C5H4O4N2 (space group P21), point defect Co_N by ML-DD-RSH-CAM (remark: further charges may be stable) -> transition level above valence band (0/-1) 3.11 eV
Cr2FeNi9 (space group P4/mmm), (1 0 2) surface plane by ML-r²SCAN -> work function 4.71 eV
GeNTe (space group Cm) by ML-r2SCAN+rVV10 -> hole mass 0.53 m_e
Ti2AlC on top of InP(001) by ML-r²SCAN -> interface energy -0.41 J/m²